## HfTi2N4 (Cmcm, #63)
ML-r²SCAN results
orientation-averaged linear expansion coefficient α(300 K): 9 ×10⁻⁶ K⁻¹

## Mo2Si (I4/mcm, #140)
ML-r²SCAN results
orientation-averaged linear expansion coefficient α(300 K): 6 ×10⁻⁶ K⁻¹

## Nb7Sb (I4/mmm)
ML-r2SCAN, quasi-harmonic to first order results
αV/3 at room temperature (r2SCAN): 7 ×10⁻⁶ K⁻¹

## Zr2Fe2Cu5 (C2/m, #12)
ML-r2SCAN, quasi-harmonic to first order results
αV/3 at room temperature (r2SCAN): 12 ×10⁻⁶ K⁻¹

## CuAlSnSe4 (I-4, #82)
ML-r2SCAN, quasi-harmonic to first order results
αV/3 at room temperature (r2SCAN): 10 ×10⁻⁶ K⁻¹

## ThNi2B2N (I4/mmm, #139)
ML-r²SCAN results
orientation-averaged linear expansion coefficient α(300 K): 8 ×10⁻⁶ K⁻¹

## Nb3InC2 (P63/mmc, #194)
ML-r²SCAN results
orientation-averaged linear expansion coefficient α(300 K): 7 ×10⁻⁶ K⁻¹

## ordered K2Te0.5Se0.5 (P4/mmm, #123)
ML-r2SCAN+rVV10, quasi-harmonic to first order results
αV/3 at room temperature (r2SCAN): 25 ×10⁻⁶ K⁻¹